ML estimates for real and hypothetical materials (not first-principles results)

formula	space group	case	method	remark	IP [eV]
Cs2ZnO2	I4/mmm	(321) surface, from the bulk band edges	ML-DFT-r2SCAN	-	3.01
Y3O4Br	Cmcm	(0 1 1) surface plane, from the bulk band edges	ML-DFT-HSE06	-	7.03
Ca2PbZrO6	R3	(01-12) surface plane, from the bulk band edges	ML-DFT-HSE06	-	6.42
AgMg2GaTe4	I-42m	(001) surface, from the bulk band edges	ML-DFT-r2SCAN	-	6.40
CaSi2B2O8	Pnma	(001) surface, from the bulk band edges	ML-DFT-HSE06	-	8.78
Ca2CoF6	P21/c	(100) surface, from the bulk band edges	ML-DFT-HSE06	-	6.64
BiNbF6	Fm-3m	(1 0 0) surface plane, from the bulk band edges	ML-DFT-r2SCAN	-	4.57
ZnCd3Co12O16	Pnma	(001) surface, from the bulk band edges	ML-DFT-HSE06	-	5.35
Tb2TeSe4	I4/m	(110) surface, from the bulk band edges	ML-r²SCAN+rVV10	4f levels left out	5.21
KCdCl3	Pm-3m	(110) surface, from the bulk band edges	ML-DFT-HSE06	-	8.11
Al4(P2S6)3	P21/c	(0 1 0) surface plane, from the bulk band edges	ML-DFT-HSE06	-	7.00
SrMnBiF	P4/nmm	(1 0 2) surface plane, from the bulk band edges	ML-DFT-r2SCAN	-	3.65
CaBeO2	P3121	(02-21) surface plane, from the bulk band edges	ML-DFT-HSE06	-	6.76
BeMg4O5	C2/m	(4 0 1) surface plane, from the bulk band edges	ML-DFT-r2SCAN	-	5.39
CsTlTe	C2/m	(8 0 -1) surface plane, from the bulk band edges	ML-r²SCAN+rVV10	-	3.64
AgPd(BrO4)2	C2/m	(0 0 1) surface plane, from the bulk band edges	ML-DFT-HSE06	-	7.00
RbNaSe	P4/nmm	(1 0 1) surface plane, from the bulk band edges	ML-r²SCAN+rVV10	-	3.35
Sc2Bi4O9	P2/c	(010) surface, from the bulk band edges	ML-r²SCAN+U	-	5.10
InAlN2	Pna21	(0 1 0) surface plane, from the bulk band edges	ML-DFT-HSE06	-	6.26
SrRh2(As2O7)2	P-1	(-1 1 2) surface plane, from the bulk band edges	ML-DFT-r2SCAN	-	6.66
Ca3MgO4	Pmmm	(1 0 2) surface plane, from the bulk band edges	ML-DFT-HSE06	-	5.04
LuZn2VO6	P-1	(1 0 0) surface plane, from the bulk band edges	ML-DFT-r2SCAN	-	6.91
Ag2Zn3O4	Pna21	(0 1 0) surface plane, from the bulk band edges	ML-DFT-HSE06	-	6.48
InCr3Se3	P63/m	(0001) surface plane, from the bulk band edges	ML-DFT-HSE06	-	4.95
Cr(SeO4)F	C2/c	(0 1 0) surface plane, from the bulk band edges	ML-r²SCAN+U	-	8.12
CsLiSrP2O7	P21/c	(11-1) surface, from the bulk band edges	ML-DFT-r2SCAN	-	6.21
ArMo2WSe8	P-6m2	(0001) surface plane, from the bulk band edges	ML-DFT-HSE06	-	5.36
Y2MnO5	C2/c	(1 0 0) surface plane, from the bulk band edges	ML-r²SCAN+U	-	5.14
MgFe(MnO3)2	P-1	(1 -1 1) surface plane, from the bulk band edges	ML-r²SCAN+U	-	5.85
Bi4Te5Se	P42mc	(0 0 1) surface plane, from the bulk band edges	ML-r²SCAN+rVV10	-	5.16
Bi3ScCr2O12	C2/c	(0 1 0) surface plane, from the bulk band edges	ML-DFT-r2SCAN	-	7.42
CsDyHgTe3	Cmcm	(0 2 1) surface plane, from the bulk band edges	ML-r²SCAN+rVV10	4f levels left out	4.53